Surrogate-model predictions (not calculations).

- Zr$_2$In$_2$Hg$_2$Te$_5$Mo (Imma): ML-r²SCAN+rVV10 DOS(E$_F$) 0.260 per eV per atom
- AgIO$_2$F$_2$ (Cmcm): ML-r²SCAN+rVV10 shifted to the HSE06 gap Abbe coefficient 27.5
- K$_3$BiSb$_2$S$_8$ (P2$_1$2$_1$2$_1$): ML-r²SCAN shifted to the HSE06 gap+SOC absorption threshold for vertical transitions at α = 1 μm⁻¹ 2.36 eV
- Sc$_4$Mn$_7$CoW$_7$ (P4/m): ML-r2SCAN meta-GGA R at λ = 450 nm 54.0 %
- MgAl$_2$Se$_4$ (Pc): ML-r²SCAN+rVV10 E(VB) − E(VB−1) 0.043 eV
- Pb$_4$PoTe$_3$ (Pm$\bar{3}$m): ML-r²SCAN, of the electrons alone, at long wavelengths optical birefringence 0.000
- Mo$_3$SnS$_8$ (R$\bar{3}$m): ML-r2SCAN meta-GGA SOC-corrected cohesive energy 4.34 eV per atom
- Mn$_3$Ga$_2$(SeO$_3$)$_6$ (P2$_1$/c): ML-HSE06 hybrid DFT α$_{el}$ 40.3 Å³ per formula unit